Estimates, from a fitted model

compound | ML-estimated bandgap [electron-volts]
TbCrS$_{3}$, 1.17
In0.8Al0.2N, 1.63
Rb6PbO5, 2.19
Nb4As2O13, 2.86
Li$_{0.5}$Zn$_{1.21}$Pt$_{0.79}$In$_{0.5}$N$_{3}$, 1.66
Cs$_{2}$Mn$_{3}$O$_{7}$, 1.45
Cu$_{1.584}$Ag$_{0.016}$Zn$_{1.25}$Ge$_{0.98}$S$_{4}$, 2.15
Cs0.08K0.92PrTe2, 2.19